Approximate values: calculated results with some random noise added.

Evaluating the energy of the lowest-lying structure found with net charge 0 and pair distance 4.5 Å, referenced to the closest pair for the zinc–germanium complex (Zn_Ga–Ge_Ga) in hexagonal gallium mononitride with approximate r2SCAN gives 0.3 eV.
In the case of Ga on Al's site next to interstitial O in α-Al2O3 (R-3c), the complex binding energy for Ga_Al⁰ + O_i⁰ ⇌ (Ga_Al–O_i)⁰ (> 0 is attractive) from approximate r2SCAN is about -0.28 eV.
The approximate r2SCAN+rVV10 with HSE06 band edges result for the barrier height for holes going from AgCoO2 to MgSe of P63/mmc AgCoO2(10-12) on Fm-3m MgSe(100) is -1.34 eV.
The approximate r2SCAN interface segregation energy E_seg with respect to bulk Si for a substitutional Sn impurity (Ge or Si site) at the Si0.75Ge0.25-on-Si(001) interface (areal density 1.69 × 10¹⁴ cm⁻²) (remark: the alloy is an ordered stand-in) is about -0.03 eV.
According to approximate r2SCAN, the E_seg (relative to bulk GaAs) for interstitial Cu at the In0.25Ga0.75As/GaAs(001) interface (areal density 1.56 × 10¹⁴ cm⁻²) equals about -0.17 eV.
Going by approximate r2SCAN, the migration barrier along [0 0 1] for antimony interstitial migration in ordered ferroelectric hafnium zirconate (-1 charge state) (remark: In r2SCAN a form with the displaced host atom further from the guest, or the host further rearranged, lies up to 0.4 eV below the lowest compact form) should be about 1.4 eV.
Turning to trigonal PtS2(0001) grown on hexagonal CaAgP(0001), the approximate r2SCAN+rVV10 with HSE06 band edges barrier height for electrons going from CaAgP to PtS2 amounts to 0.2 eV.
Evaluating the E(dopant in In0.5Al0.5P) − E(dopant in In0.5Ga0.5P) for O in place of P at the interface of In0.5Al0.5P on In0.5Ga0.5P(001) (1.55×10¹⁴ per cm²) with approximate HSE06 gives about -0.99 eV.
Based on approximate HSE06, the complex binding energy for neutral pair from neutral constituents (> 0 is attractive) for Al on Zr's site next to Al on Zr's site in HfZrO4 (Pc, an ordered alloy) (remark: the host may rearrange around Al_Zr–Al_Zr(0)) is estimated at 1.34 eV.
For In substituting for Si in plane 4 (site 1, 4 Si neighbors) at the a-Co0.50Si0.50/Si interface, sample 1, the approximate r2SCAN (Ansatz, on VASP's structure, spin orbit: False) segregation energy with respect to a bulk site is -0.4 eV.
Based on approximate r2SCAN, the metastable trap level Et − Ev (3+/2+) for N on O's site next to interstitial H in rhombohedral LaAlO3 (R-3c) (remark: the host may rearrange around N_O–H_i(+2)) is estimated at -0.06 eV.
